* amorphous Se0.54Sb0.21Ge0.15S0.1: ML-r²SCAN+rVV10 (remark: a learned potential made the glass) energy of formation from the elements -0.20 eV per atom
* amorphous Ge43In9As48: ML-r²SCAN+rVV10 (remark: a learned potential made the glass) energy of formation from the elements 0.00 eV per atom
* amorphous Se0.35Ge0.33Sr0.24Sb0.08: ML-r²SCAN+rVV10 (remark: a learned potential made the glass) energy of formation from the elements -0.74 eV per atom
* amorphous Si-N-C (17 at.% N and 6 at.% C, balance Si, 2.589 g/cc): ML-r²SCAN+rVV10 (remark: a learned potential made the glass) energy of formation from the elements -0.05 eV per atom
* amorphous aluminum zirconium lanthanum hafnium oxynitride (Zr/(Al+Zr+La+Hf) = 0.24, La/(Al+Zr+La+Hf) = 0.16, Hf/(Al+Zr+La+Hf) = 0.03, N/(N+O) = 0.5): ML-r²SCAN+rVV10 (remark: a learned potential made the glass) energy of formation from the elements -2.41 eV per atom
* amorphous Zr0.47Nb0.4Si0.08Ta0.05O2.23: ML-r²SCAN+rVV10 (remark: a learned potential made the glass) energy of formation from the elements -3.22 eV per atom
* amorphous Sn77Zn16Se7 oxide: ML-r²SCAN+rVV10 (remark: a learned potential made the glass) energy of formation from the elements -1.70 eV per atom
* amorphous Al0.38Hf0.32Sc0.18Zr0.12O1.72: ML-r²SCAN+rVV10 (remark: a learned potential made the glass) energy of formation from the elements -3.56 eV per atom
* amorphous Se0.53Si0.38Al0.09: ML-r²SCAN+rVV10 (remark: a learned potential made the glass) energy of formation from the elements -0.40 eV per atom
* amorphous Hf0.77Al0.18Zr0.05O1.91: ML-r²SCAN+rVV10 (remark: a learned potential made the glass) energy of formation from the elements -3.65 eV per atom
* amorphous Se0.57Ge0.28P0.15: ML-r²SCAN+rVV10 (remark: a learned potential made the glass) energy of formation from the elements -0.11 eV per atom
* amorphous Zr0.56Ta0.27Al0.17: ML-r2SCAN (remark: a learned potential made the glass) energy of formation from the elements 0.00 eV per atom
* amorphous B0.89In0.11Ox: ML-r²SCAN+rVV10 (remark: a learned potential made the glass) energy of formation from the elements -2.46 eV per atom
* amorphous Ta0.62Zn0.19Hf0.1Ba0.09O2.03: ML-r²SCAN+rVV10 (remark: a learned potential made the glass) energy of formation from the elements -2.98 eV per atom
* amorphous Pt70B30 oxide: ML-r²SCAN+rVV10 (remark: a learned potential made the glass) energy of formation from the elements -1.40 eV per atom
* amorphous Se0.81Sb0.15In0.04: ML-r²SCAN+rVV10 (remark: a learned potential made the glass) energy of formation from the elements -0.05 eV per atom